## Ir (001) bonded to ZnTiO3 (10−14) (ilmenite structure)
ML-r2SCAN+rVV10 results
remark: this method failed a lab check
work of separation: 1.7 J/m²

## Pb (111) bonded to LiCl (110) (rock salt structure)
ML-r2SCAN+rVV10 results
remark: this method failed a lab check
work of separation: 0.3 J/m²